Estimated by a model fitted to DFT

crystal & method & remark & result \\
\hline
P42/mnm RuO2(100)/Fm-3m ThN(100) & ML-r²SCAN+rVV10 & - & work of interfacial separation 4.04 J m-2 \\
Fm-3m Ir(110)/I-42d MgSiAs2(001) & ML-r²SCAN+rVV10 & this method failed a lab check: work of separation & work of interfacial separation 3.42 J m-2 \\
P63/mmc Ta2AlC(0001)/Pm-3m MgAg(110) & ML-r²SCAN+rVV10 & - & work of interfacial separation 3.43 J m-2 \\
R-3m B13C2(0001)/P-3m1 Ba5Nb4O15(0001) & ML-r²SCAN+rVV10 & this method failed a lab check: work of separation & work of interfacial separation 3.17 J m-2 \\
P63/mmc Nb2AlC(0001)/Fd-3m LaRh2(111) & ML-r²SCAN+rVV10 & - & work of interfacial separation 3.37 J m-2 \\
Im-3m Na(100)/Pm-3m MgAu(111) & ML-r²SCAN+rVV10 & - & work of interfacial separation 1.41 J m-2 \\
Pnma Sb2S3(101)/Fm-3m KH(100) & ML-r²SCAN+rVV10 & - & work of interfacial separation 0.38 J m-2 \\
Immm V3B4(112)/Im-3m Nb(111) & ML-r²SCAN+rVV10 & - & work of interfacial separation 4.47 J m-2 \\
R-3c NdAlO3(11-20)/F-43m ScNiBi(110) & ML-r²SCAN+rVV10 & - & work of interfacial separation 1.35 J m-2 \\
P-3m1 HfSe2(0001)/I4/mmm Na4OI2(001) & ML-r²SCAN+rVV10 & - & work of interfacial separation 0.21 J m-2 \\
Fd-3m Ge(100)/I4/mmm Ba2ZrO4(001) & ML-r²SCAN+rVV10 & - & work of interfacial separation 1.58 J m-2 \\
P6/mmm BaAg5(10-10)/Pm-3m NbIr3(100) & ML-r²SCAN+rVV10 & - & work of interfacial separation 2.93 J m-2 \\
Fm-3m NiSi2(110)/Pnma SrTa2O6(100) & ML-r²SCAN+rVV10 & this method failed a lab check: work of separation & work of interfacial separation 1.09 J m-2 \\
Cmcm YGe(111)/P63/mmc Re(0001) & ML-r²SCAN+rVV10 & - & work of interfacial separation 3.12 J m-2 \\
P63/mmc RhTe(10-10)/Ibam Ba2ZnAs2(010) & ML-r²SCAN+rVV10 & this method failed a lab check: work of separation & work of interfacial separation 0.63 J m-2 \\
P63/mmc ZrNi3(0001)/Fm-3m K2Pt(111) & ML-r²SCAN+rVV10 & this method failed a lab check: work of separation & work of interfacial separation 1.7 J m-2 \\
Na(110)/CaO(001) (rock salt structure) interface & ML-r²SCAN+rVV10 & this method failed a lab check: a work of adhesion's change between two substrates & work of separation (WoS) 0.29 J m-2 \\
Ibam V6Si5(010)/Fd-3m ScNi2(100) & ML-r²SCAN+rVV10 & - & work of interfacial separation 3.99 J m-2 \\
Fm-3m Ag(110)/Pm-3n Mo3Ga(110) & ML-r²SCAN+rVV10 & - & work of interfacial separation 3.32 J m-2 \\
R-3m HgIn(11-20)/C2/m HgCdO2(100) & ML-r²SCAN+rVV10 & this method failed a lab check: work of separation & work of interfacial separation 0.88 J m-2 \\
Fm-3m BaF2(111) on P-3m1 Ba5Nb4O15(0001) & ML-r²SCAN+rVV10 & - & work of interfacial separation 0.43 J m-2 \\
Cmcm VB(001) on Cmcm Pd3Te2(010) & ML-r²SCAN+rVV10 & - & work of interfacial separation 3.43 J m-2 \\
Pm-3m Ni3Si(110)/Im-3 IrAs3(110) & ML-r²SCAN+rVV10 & this method failed a lab check: work of separation & work of interfacial separation 3.3 J m-2 \\
F-43m InP(110) on Cmcm MgTi2O5(001) & ML-r²SCAN+rVV10 & - & work of interfacial separation 0.55 J m-2 \\